Surrogate-model predictions

bulk 2H-WS2, substitutional As on the W site paired with the Ta-on-W substitution at nearest-neighbour distance by ML-HSE06 → equilibrium binding energy at mid-gap -0.51 eV
wurtzite GaN (space group P63mc), As on N's site next to interstitial F by ML-predicted HSE06 → binding energy associated with As_N(+1) + F_i(+1) → As_N–F_i(+2) 1.42 eV
zinc-blende GaP (space group F-43m), vacant Ga site immediately neighbouring the Mg-on-Ga substitution by estimated HSE06 → pair binding energy at total charge -1 0.26 eV
rutile (TiO2), nearest-neighbour configuration of La occupying one Ti site and substitutional La on the Ti site by ML-estimated HSE06 → Fermi-level-dependent binding energy at mid-gap -0.08 eV
litharge-type SnO, complex of Be substituting for Sn and an extra Li atom between lattice sites at nearest-neighbour separation by ML-predicted HSE06 (remark: shallow levels aren't counted) → energy of the +1/-1 transition below the conduction band bottom 0.33 eV
zinc-blende SiGe, B on Si's site next to interstitial K, an ordered alloy by ML-HSE06 → binding energy (positive if they attract) (Fermi level at mid-gap) 0.36 eV
TiN, Pd substituting N and migrating via a N vacancy, rock-salt by ML-estimated r2SCAN → rate-limiting migration barrier 3.41 eV
tetragonal SrTiO3, complex of the Ga_O substitutional defect and Mg on the Ti sublattice at nearest-neighbour separation by estimated HSE06 → reaction energy gain for Ga_O(+5) + Mg_Ti(0) → Ga_O–Mg_Ti(+5) 0.96 eV
cubic Y2O3, Be on Y's site next to interstitial H by estimated HSE06 (remark: shallow levels aren't counted) → +1/0 level, VBM-referenced 0.94 eV
AlN (space group P63mc), Ta migration by the vacancy mechanism, wurtzite, on Al's site, paired with a vacancy of Al, charge -1 by ML-HSE06 → activation energy for migration 3 eV
TiSi2 (space group Fddd), vacancy-mediated yttrium diffusion, C54, on Ti's site, paired with a vacancy of Ti by surrogate r2SCAN → migration barrier 4.07 eV
4H-silicon carbide, Cl on the C site paired with vanadium on the C site by ML-HSE06 hybrid DFT → binding energy ((Cl_C-vanadium_C)^2- formed from Cl_C^1- + vanadium_C^1-, isolated defects minus complex) 0.52 eV
bixbyite Sc2O3, Sn atom at an interstitial site in the 0 charge state by estimated r2SCAN → long-range migration barrier 1.18 eV
zinc-blende InP (space group F-43m), germanium substituting for indium next to interstitial nitrogen by estimated HSE06 (remark: shallow levels aren't counted) → transition level for +2/+1 relative to the VBM 0.12 eV
hafnon, HfSiO4, Zr_Si-V_Si complex by ML-HSE06 → complex binding energy for total charge +1 1.36 eV
HfO2 (space group Pca21), interstitial Co and W occupying one Hf site on neighbouring sites by estimated HSE06 → energy released by the reaction W_Hf(0) + Co_i(0) → W_Hf–Co_i(0) 0.63 eV
rutile GeO2, In_Ge + V_Ge complex, q = -5 by ML-estimated r2SCAN → rate-limiting migration barrier 2.59 eV
zinc-blende AlAs (space group F-43m), Mg_Al-Cl_i pair by ML-HSE06 → fixed-charge binding energy for Mg_Al(-1) + Cl_i(-1) → Mg_Al–Cl_i(-2) 0.01 eV
InGaZnO4 (space group P2/m), Ca on In's site next to S on O's site, an ordered alloy by ML-estimated HSE06 → binding energy of the complex formed via Ca_In(-1) + S_O(+2) → Ca_In–S_O(+1) 0.98 eV
zinc-blende ZnSe, nearest-neighbor pair of substitutional Na on the Zn sublattice and C replacing a Se atom by ML-predicted HSE06 → E_B (neutral) 0.81 eV
ZnTe, Br on interstitial sites carrying total charge -1, zinc-blende by ML-estimated r2SCAN → diffusion barrier 0.83 eV
rutile SnO2, C on O's site next to interstitial Cl by estimated HSE06 (remark: shallow levels aren't counted) → thermodynamic charge transition level (+3/+1) from the valence band 2.05 eV
ZrSiO4 (space group I41/amd), B-on-Si substitution and a single Ga atom replacing Si side by side by estimated HSE06 → binding energy for all-neutral constituents 0.98 eV
monoclinic ZrO2, V_O defect and the Li-on-Zr substitution on neighbouring sites by estimated HSE06 → binding energy of the neutral pair 6.57 eV
corundum (Al2O3), interstitial Cr next to interstitial Mn by ML-predicted HSE06 → binding energy for Cr_i(+2) + Mn_i(+2) → Cr_i–Mn_i(+4) -0.91 eV
BN (space group F-43m), substitutional zinc on the boron sublattice next to interstitial carbon by surrogate HSE06 (remark: shallow levels aren't counted) → 0/-1 level relative to the VBM 3.13 eV
c-BAs, Mo_B substitution next to a Se_As substitution by surrogate HSE06 → association energy for Mo_B(+1) + Se_As(+1) → Mo_B–Se_As(+2) 0.11 eV
zinc-blende CdTe (space group F-43m), Ag substituting for Cd and a single I atom replacing Te on neighbouring sites by ML-predicted HSE06 → association energy for Ag_Cd(-1) + I_Te(+1) → Ag_Cd–I_Te(0) 0.5 eV
diamond cubic Si (space group Fd-3m), C_Si substitution next to Pd replacing a Si atom by estimated HSE06 → reaction energy gain for C_Si(0) + Pd_Si(-1) → C_Si–Pd_Si(-1) 0.52 eV
α-quartz SiO2, N on O's site next to a vacancy of Si by ML-estimated HSE06 (remark: shallow levels aren't counted) → E_C − ε(0/-1) 4.01 eV
Y3Al5O12, O-site As with an adjacent O vacancy carrying total charge -1, garnet by ML-predicted r2SCAN → migration energy 3.71 eV
β-Si3N4, interstitially diffusing S [+2] by surrogate HSE06 → diffusion barrier 0.73 eV